These calculated values have been blurred a little, so none is exact.

The approximate DFT-HSE06 data give the binding energy (positive if bound) for p-type limit, E$_F$ = E$_v$ for Ca on Al's site next to a vacancy of Al in α-Al2O3 (R-3c) (remark: Ca_Al–v_Al(+3) can rearrange into a lower defect; the host may rearrange around Ca_Al–v_Al(+3); Ca_Al–v_Al can rearrange into a lower defect; v_Al(+3) can rearrange into a lower defect; the host may rearrange around v_Al(+3); v_Al can rearrange into a lower defect) as 0.63 eV.
Approximate DFT-r2SCAN predicts the E$_b$(sol–vac) (attraction positive) for diffusion of the $\mathrm{Ta_{Mo}}$-$\mathrm{V_{Mo}}$ complex in molybdenum (Mo) (Im-3m, bcc) to be 0.0 eV.
If approximate HSE06+SOC is used for the InGaP (31.25% In)/InAlP (56.25% In) heterojunction grown on GaAs(001), the resulting VBO (In$_{0.3125}$Ga$_{0.6875}$P relative to In$_{0.5625}$Al$_{0.4375}$P) is 0.24 eV.
The approximate r2SCAN with HSE06 band edges prediction for the E$_F$ − E$_v$ at the interface of N-terminated diamond(001) covered by Rh$_2$Sn (remark: this method failed its lab check) is 2.2 eV.
Approximate DFT-r2SCAN puts the metastable charge-state transition level (-/2-) referenced to the VBM for carbon substituting for aluminum (CAl) in alpha-aluminum oxide at 5.05 eV.
The approximate r2SCAN+rVV10 with HSE06 band edges result for the CBO (ScOBr relative to MgBr$_2$) of ScOBr on MgBr2 is about -1.19 eV.
For diffusion of the $\mathrm{Ni_{Zn}}$-$\mathrm{V_{Zn}}$ complex in zinc(II) selenide (ZnSe) (F-43m, zinc-blende, 2- charge state, unpaired electrons: 2), the approximate DFT-r2SCAN maximum saddle-point energy of jumps in which the solute moves is 0.89 eV.
Approximate DFT-r2SCAN predicts the activation energy for diffusion for diffusion of the $\mathrm{W_{Ni}}$-$\mathrm{V_{Ni}}$ complex in nickel (Ni) (Fm-3m, fcc) to be about 2.28 eV.
Next is Si migration by the interstitial mechanism in Y3Al5O12 (Ia-3d, garnet, charge +2) (remark: 1 of the search's elastic bands or relaxations gave no result, which could hide a lower path; In r2SCAN a form with the displaced host atom further from the guest, or the host further rearranged, lies up to 0.4 eV below the lowest compact form), where approximate DFT-HSE06 puts the migration energy (E$_m$) for three-dimensional transport at about 1.25 eV.
We consider N in place of As at the interface of AlAs on GaAs(001) (1.56×10¹⁴ per cm²), for which the approximate DFT-HSE06 band offset shift (AlAs − GaAs) is about 0.01 eV.
The approximate r2SCAN (VASP, unrelaxed) value of the electron Schottky barrier shift Δφ$_{Bn}$ for As for Ge in the film (site 3, with 1 Ti and 3 Si as neighbours) at a contact of amorphous Ti0.50(Si,Ge)0.50 on Si0.5Ge0.5, sample 7 is -0.2 eV.
